HfPd<sub>3</sub>/4H-SiC(0001) interface by ML-DFT-r2SCAN -> interface energy 1.66 J/m²
antiferroelectric Pb<sub>2</sub>MgWO<sub>6</sub> by ML-r2SCAN+rVV10 -> K<sub>0</sub> 119 GPa
Se-Te-Ge-As glass (33 at.% Te, 19 at.% Ge and 3 at.% As, balance Se) by ML-r2SCAN+rVV10 (remark: a learned potential made the glass) -> mass density (ρ) 4.74 g/cm³
Nb<sub>3</sub>Au(111)/NbSi<sub>2</sub>(0001) junction by ML-r2SCAN+rVV10 (remark: this method failed a lab check) -> interfacial work of separation 4.47 J/m²
rhombohedral Ag3 In3 Ir1 O8 [R-3m, rhombohedral] by ML-DFT-r2SCAN -> electron band mass 1.21 m0
InP<sub>0.375</sub>As<sub>0.625</sub>/InP heterostructure on a (001) GaSb substrate by ML-HSE06+SOC (remark: this method failed a lab check) -> valence-band offset (InAs<sub>0.625</sub>P<sub>0.375</sub> minus InP) 0.15 eV
Fe2Mn [I4/mmm], (102) surface by ML-DFT-r2SCAN -> workfunction 4.16 eV
monoclinic Au2 Fe1 O16 S4 [C2/m, monoclinic] by ML-DFT-HSE06 -> high-frequency relative permittivity 3.26